Machine-learning estimates, not calculations

compound & theory & remark & work of separation [J/m²] \\
\hline
β-W (100) covered by NdGa2 (0001) & surrogate r²SCAN+rVV10 & - & 3.95 \\
P-3m1 SiTe2(0001) on Fm-3m BaTe(100) & surrogate r²SCAN+rVV10 & this method failed a lab check: work of separation & 0.36 \\